Within ML-DFT (r2SCAN), Cu5Pt6Sn in Immm is found to have an unscreened plasma energy (minimum over polarisation directions) of 5.79 eV. Within ML-r2SCAN+rVV10, Ba2Ca4As2F3 in I4/mmm is found to have an unscreened plasma energy (minimum over polarisation directions) of 0.56 eV. Within ML-DFT (r2SCAN), Sr2Pd4InSi3 in P-4m2 is found to have an unscreened plasma energy (minimum over polarisation directions) of 3.80 eV. Hf4ZnC2As in P-6m2 was studied in ML-DFT (r2SCAN), where its unscreened plasma energy (minimum over polarisation directions) equals 1.86 eV. Within ML-DFT (r2SCAN), Ca2PtAl6 in P-3m1 is found to have an unscreened plasma energy (minimum over polarisation directions) of 4.27 eV. Within ML-DFT (r2SCAN), La3Cu4Sn4 in Immm is found to have an unscreened plasma energy (minimum over polarisation directions) of 2.15 eV. Y5InSe4 in I4/m was studied in ML-r2SCAN+rVV10, where its unscreened plasma energy (minimum over polarisation directions) equals 3.38 eV. W8Al2P in Immm was studied in ML-DFT (r2SCAN), where its unscreened plasma energy (minimum over polarisation directions) equals 3.08 eV.